Calculated results with some random noise added

According to approximate DFT (r2SCAN), Alᵢ diffusion in zinc-blende gallium(III) phosphide (space group F4̄3m) (3+ charge state) has a three-dimensional migration energy of 1.53 eV.
According to approximate hybrid DFT (HSE06), a defect pair of a substitutional Mn impurity at the Ga site and a substitutional O impurity at the N site (Mn_{Ga}–O_{N}) in hexagonal gallium(III) nitride has a (+1/0) defect level above the top of the valence band of 0.76 eV.
At the approximate DFT (r2SCAN) level, diffusion of the N_{C}-v_{C} complex in 4H-silicon carbide (space group P6₃mc) (1- charge state) shows a migration barrier within the (0 0 1) plane of 4.08 eV.
At the approximate hybrid DFT (HSE06) level, a defect pair of a substitutional Ca impurity at the La site and a missing La atom (Ca_{La}–v_{La}) in rhombohedral lanthanum aluminum oxide (remark: the host may rearrange around Ca_La–v_La(0)) shows a binding energy of the complex ((Ca_{La}-v_{La})⁰ formed from Ca_{La}⁰ + v_{La}⁰, positive = bound) of 1.15 eV.
According to approximate hybrid DFT (HSE06), a defect pair of a substitutional Ti impurity at the Hf site and a missing O atom (Ti_{Hf}–v_{O}) in ferroelectric orthorhombic hafnium dioxide has a (+1/−1) defect level above the top of the valence band of 4.45 eV.
At the approximate hybrid DFT (HSE06) level, a defect pair of a substitutional Ca impurity at the Al site and a substitutional F impurity at the O site (Ca_{Al}–F_{O}) in α-aluminium oxide (space group R3̄c) shows a (+2/+1) defect level above the top of the valence band of 0.43 eV.
At the approximate hybrid DFT (HSE06) level, a defect pair of a substitutional Al impurity at the In site and a substitutional Mo impurity at the In site (Al_{In}–Mo_{In}) in c-indium sesquioxide shows a binding energy of the complex (n-type limit, EF = Ec, positive = bound) of 0.15 eV.
According to approximate hybrid DFT (HSE06), a defect pair of a substitutional Ga dopant and a substitutional Ga dopant (Ga_{Si}–Ga_{Si}) in diamond cubic silicon has an acceptor ionization energy (0/−1) of 0.83 eV.
According to approximate hybrid DFT (HSE06), a defect pair of a substitutional W impurity at the Hf site and a missing Hf atom (W_{Hf}–v_{Hf}) in HZO (HfZrO₄) (space group Pc) (an ordered alloy) (remark: some electrons of W_Hf–v_Hf(-7) may be the host's own; W_Hf–v_Hf(-7) may not be converged; W_Hf–v_Hf can rearrange into a lower defect; some electrons of W_Hf(-3) may be the host's own; v_Hf can rearrange into a lower defect; a level of W_Hf–v_Hf may be missing) has a binding energy of the complex ((W_{Hf}-v_{Hf})⁻⁷ formed from W_{Hf}⁻³ + v_{Hf}⁻⁴, positive = bound) of -0.75 eV.
At the approximate hybrid DFT (HSE06) level, a vacancy of Ge next to interstitial F in diamond-cubic Ge (space group Fd-3m) shows a (−2/−3) defect level below the bottom of the conduction band of 0.03 eV.
At the approximate hybrid DFT (HSE06) level, a defect pair of a substitutional C impurity at the N site and O in an interstitial position (C_{N}–Oᵢ) in β-silicon nitride shows a binding energy of the complex ((C_{N}-Oᵢ)⁰ formed from C_{N}⁰ + Oᵢ⁰, positive = bound) of 1.87 eV.
At the approximate hybrid DFT (HSE06) level, a defect pair of a substitutional F impurity at the O site and a substitutional Hf impurity at the Y site (F_{O}–Hf_{Y}) in cubic yttrium(III) oxide shows an acceptor ionization energy (0/−1) of 5.99 eV.
At the approximate hybrid DFT (HSE06) level, Ti on Ga's site next to a vacancy of Ga in beta-Ga2O3 (space group C2/m) (remark: v_Ga can rearrange into a lower defect) shows a binding energy of the complex (neutral defects, positive = bound) of 3.67 eV.
At the approximate hybrid DFT (HSE06) level, Clᵢ diffusion in zinc-blende boron nitride (space group F4̄3m) (1- charge state) (remark: The final single points moved r2SCAN's barrier by +0.13 eV, so it depends on the k-points, or on which electronic state a run finds; At the highest saddle the closed shell isn't the lowest electronic state; If the spin changes on the way, to 2 unpaired electrons, the barrier in r2SCAN in the smaller cell could be as low as 2.69 eV) shows a three-dimensional migration energy of 3.18 eV.
At the approximate hybrid DFT (HSE06) level, N on O's site next to N on O's site in alpha-quartz GeO2 (space group P3121) shows a (0/−2) defect level above the top of the valence band of 4.98 eV.
According to approximate hybrid DFT (HSE06), a defect pair of a substitutional Mg impurity at the Al site and a substitutional Mg impurity at the Al site (Mg_{Al}–Mg_{Al}) in wurtzite aluminum nitride has a (+1/0) defect level above the top of the valence band of 0.31 eV.
At the approximate hybrid DFT (HSE06) level, a defect pair of a substitutional Ag impurity at the Zn site and a substitutional Al impurity at the Zn site (Ag_{Zn}–Al_{Zn}) in wurtzite zinc(II) oxide (space group P6₃mc) shows a (+1/0) defect level above the top of the valence band of 0.8 eV.
According to approximate hybrid DFT (HSE06), a defect pair of a substitutional O dopant and a substitutional P dopant (O_{C}–P_{C}) in diamond (carbon) has a binding energy of the complex (n-type limit, EF = Ec, positive = bound) of 5.25 eV.
According to approximate DFT (r2SCAN), Ruᵢ diffusion in zircon-type hafnium orthosilicate (space group I4₁/amd) (2+ charge state) (remark: At the highest saddle the closed shell isn't the lowest electronic state; If the spin changes on the way, to 2 unpaired electrons, the barrier in r2SCAN could be as low as 1.84 eV; If the spin changes on the way, to 2 unpaired electrons, the barrier in HSE06 could be as low as 1.96 eV) has a migration barrier Em in the [0 0 1] direction of 2.02 eV.
According to approximate DFT (r2SCAN), K migration by the interstitial mechanism in ZnTe (space group F-43m) (zinc-blende, charge +1) (remark: The lowest form's or the saddle's largest moves, in the smaller cell and then in HSE06, add up to over 0.8 Å, so HSE06's value is less sure) has a three-dimensional migration energy of 1.04 eV.
At the approximate hybrid DFT (HSE06) level, a defect pair of a substitutional N impurity at the O site and a missing O atom (N_{O}–v_{O}) in alpha-stannous oxide shows a binding energy of the complex ((N_{O}-v_{O})⁻¹ formed from N_{O}⁻¹ + v_{O}⁰, positive = bound) of 0.37 eV.
At the approximate DFT (r2SCAN) level, Zr migration by the interstitial mechanism in CaF2 (space group Fm-3m) (fluorite-type, charge +2, unpaired electrons: 2) (remark: r2SCAN's barrier changed by -0.58 eV from the smaller supercell to the larger, so it may not be converged in the cell's size; The lowest form's or the saddle's largest moves, in the smaller cell and then in HSE06, add up to over 0.8 Å, so HSE06's value is less sure) shows a three-dimensional migration energy of 3.16 eV.